Approximate values: calculated results with some random noise added.

Modelling the N-on-As substitutional defect at the interface of Al₀.₂₅Ga₀.₇₅As on (001)-oriented GaAs (1.56×10¹⁴/cm²) with approximate r2SCAN meta-GGA, one finds that the change in the band discontinuities ΔEv and ΔEc (Al₀.₂₅Ga₀.₇₅As minus GaAs) is about 0.07 eV.
Going by approximate HSE06 hybrid DFT, the change in the band discontinuities ΔEv and ΔEc (Al₀.₂₅Ga₀.₇₅As minus GaAs) for N in place of As at the interface of Al0.25Ga0.75As on GaAs(001) (1.56×10¹⁴ per cm²) should be about 0.06 eV.
Checked the approximate HSE06 hybrid DFT change in the band discontinuities ΔEv and ΔEc (In₀.₅Ga₀.₅As minus InP) for aluminum sitting on gallium or indium sites where the In₀.₅Ga₀.₅As layer meets the underlying InP(001) (1.43×10¹⁴/cm²) and got 0.0 eV.
For the change in the band discontinuities ΔEv and ΔEc (In₀.₅Al₀.₅As minus In₀.₅Ga₀.₅As) of N in place of As at the interface of In0.5Al0.5As on In0.5Ga0.5As(001) (1.44×10¹⁴ per cm²), approximate r2SCAN meta-GGA yields about 0.04 eV.
Property: change in the band offsets of GaAs relative to Ge; system: Pb in place of Ge at the interface of GaAs on Ge(110) (1.46×10¹⁴ per cm²); approximate r2SCAN meta-GGA value: about 0.1 eV.
Based on approximate HSE06 hybrid DFT, the change in the band discontinuities ΔEv and ΔEc (In₀.₅Al₀.₅P minus In₀.₅Ga₀.₅P) for substitutional B on the Al, Ga or In site at the In₀.₅Al₀.₅P/In₀.₅Ga₀.₅P(001) heterointerface (1.55×10¹⁴/cm²) is estimated at 0.0 eV.
Method: approximate r2SCAN meta-GGA; property: change in the band discontinuities ΔEv and ΔEc (Al₀.₂₅Ga₀.₇₅N minus GaN); structure: the Sb-on-N substitutional defect at the interface of Al₀.₂₅Ga₀.₇₅N on (0001)-oriented GaN (0.71×10¹⁴/cm²); value: about -0.1 eV.
When scandium sitting on aluminum or gallium sites where the Al₀.₂₅Ga₀.₇₅N layer meets the underlying GaN(0001) (0.95×10¹⁴/cm²) is treated with approximate r2SCAN meta-GGA, the change in the band discontinuities ΔEv and ΔEc (Al₀.₂₅Ga₀.₇₅N minus GaN) is 0.01 eV.
System: the O-on-As substitutional defect at the interface of In₀.₅Al₀.₅As on (001)-oriented In₀.₅Ga₀.₅As (1.44×10¹⁴/cm²); functional: approximate r2SCAN meta-GGA; change in the band discontinuities ΔEv and ΔEc (In₀.₅Al₀.₅As minus In₀.₅Ga₀.₅As): 0.03 eV.
Based on approximate r2SCAN meta-GGA, the change in the band discontinuities ΔEv and ΔEc (In₀.₂₅Ga₀.₇₅As minus GaAs) for scandium sitting on gallium or indium sites where the In₀.₂₅Ga₀.₇₅As layer meets the underlying GaAs(001) (1.56×10¹⁴/cm²) is estimated at about 0.0 eV.
